Estimates for ideal, clean interfaces

According to ML-r2SCAN+rVV10, B2 SmRh(111) on top of tetragonal Nb5Ge3(110) has a work of separation of 3.8 J/m².

At the ML-r2SCAN+rVV10 level, Pm-3m NiAl(111) on F-43m AlAs(111)A (remark: this method failed a lab check: work of separation) shows a work of separation of 2.6 J/m².

According to ML-r2SCAN+rVV10, rhombohedral RbErO2(0001) on top of monoclinic ZnV2O6(10-1) has a work of separation of 0.5 J/m².

At the ML-r2SCAN+rVV10 level, cubic ScPt(110) on top of cubic Mo3Ge(110) shows a work of separation of 3.4 J/m².

According to ML-r2SCAN+rVV10, α-Ge3N4(10-10) on top of orthorhombic perovskite YScO3(001) has a work of separation of 2.8 J/m².

At the ML-r2SCAN+rVV10 level, W5Si3-type V5Si3(100) on top of cubic RuSi(100) (remark: this method failed a lab check: work of separation) shows a work of separation of 5.1 J/m².

At the ML-r2SCAN+rVV10 level, Pm-3m TiIr3(110) on C2/m Zn2V2O7(021) (remark: this method failed a lab check: work of separation) shows a work of separation of 2.3 J/m².

At the ML-r2SCAN+rVV10 level, α-B6O(10-11) on top of rhombohedral RbTbSe2(10-14) shows a work of separation of 1.3 J/m².